Surrogate-model predictions for known or invented materials (not calculations)

cuprite-structured Cu2O(111) with an In(101) overlayer
functional: ML-r2SCAN+rVV10 with HSE06 band edges
Schottky barrier height for electrons: 0.9 eV

GeO2(110) (rutile type) with a W(110) overlayer
functional: ML-r2SCAN+rVV10 with HSE06 band edges
Schottky barrier height for electrons: 0.8 eV

rock salt-structured CaO(110) with a TiN(001) overlayer
functional: ML-r2SCAN+rVV10 with HSE06 band edges
Schottky barrier height for electrons: 1.4 eV

Cu(111) on TiO2(001) (anatase structure)
functional: ML-r2SCAN+rVV10 with HSE06 band edges
Schottky barrier height for electrons: 0.2 eV

SiC(110) (zinc blende type) with a CuPd(110) overlayer
functional: ML-r2SCAN+rVV10 with HSE06 band edges
Schottky barrier height for electrons: 0.8 eV

fluorite-structured CeO2(110) with a CuAu(101) overlayer
functional: ML-r2SCAN+rVV10 with HSE06 band edges
Schottky barrier height for electrons: 1.1 eV

Au(111) on SrO(001) (rock salt structure)
functional: ML-r2SCAN+rVV10 with HSE06 band edges
Schottky barrier height for electrons: 3.3 eV

Ti-terminated orthorhombic perovskite-structured CaTiO3(010) with a Pt3Sn(111) overlayer
functional: ML-r2SCAN+rVV10 with HSE06 band edges
Schottky barrier height for electrons: 0.9 eV

wurtzite-structured ZnO(11−20) with a Re(0001) overlayer
functional: ML-r2SCAN+rVV10 with HSE06 band edges
Schottky barrier height for electrons: 0.0 eV

orthorhombic perovskite-structured LaInO3(001) with a Be(0001) overlayer
functional: ML-r2SCAN+rVV10 with HSE06 band edges
Schottky barrier height for electrons: 1.0 eV

Pt3Sn(111) on KBr(110) (rock salt structure)
functional: ML-r2SCAN+rVV10 with HSE06 band edges
Schottky barrier height for electrons: 2.9 eV

rock salt-structured NaCl(110) with a Sn(100) overlayer
functional: ML-r2SCAN+rVV10 with HSE06 band edges
Schottky barrier height for electrons: 3.0 eV

Ag(001) on BN(0001) (layered boron nitride structure)
functional: ML-r2SCAN+rVV10 with HSE06 band edges
Schottky barrier height for electrons: 2.7 eV

RuAl(110) on Bi2O3(010) (bismite structure)
functional: ML-r2SCAN+rVV10 with HSE06 band edges
Schottky barrier height for electrons: 1.2 eV

Zr-terminated orthorhombic perovskite-structured SrZrO3(010) with a Pb(001) overlayer
functional: ML-r2SCAN+rVV10 with HSE06 band edges
Schottky barrier height for electrons: 2.0 eV

wolframite-structured MgWO4(−111) with a Na(110) overlayer
functional: ML-r2SCAN+rVV10 with HSE06 band edges
Schottky barrier height for electrons: 0.3 eV

bismite-structured Bi2O3(−101) with a Pt(111) overlayer
functional: ML-r2SCAN+rVV10 with HSE06 band edges
Schottky barrier height for electrons: 2.0 eV

lithiophosphate-structured Li3PO4(110) with an Al3Sc(111) overlayer
functional: ML-r2SCAN+rVV10 with HSE06 band edges
Schottky barrier height for electrons: 4.0 eV

scheelite-structured PbWO4(001) with a K(110) overlayer
functional: ML-r2SCAN+rVV10 with HSE06 band edges
Schottky barrier height for electrons: 0.4 eV

orthorhombic perovskite-structured CaSnO3(001) with a Fe(110) overlayer
functional: ML-r2SCAN+rVV10 with HSE06 band edges
Schottky barrier height for electrons: 0.3 eV

rock salt-structured NaCl(110) with a Pd(111) overlayer
functional: ML-r2SCAN+rVV10 with HSE06 band edges
Schottky barrier height for electrons: 3.1 eV

matlockite-structured BiOCl(001) with a Pt(111) overlayer
functional: ML-r2SCAN+rVV10 with HSE06 band edges
Schottky barrier height for electrons: 0.6 eV

RuAl(110) on YPO4(100) (zircon structure)
functional: ML-r2SCAN+rVV10 with HSE06 band edges
Schottky barrier height for electrons: 3.6 eV

fluorite-structured ThO2(110) with a Pd(001) overlayer
functional: ML-r2SCAN+rVV10 with HSE06 band edges
Schottky barrier height for electrons: 3.7 eV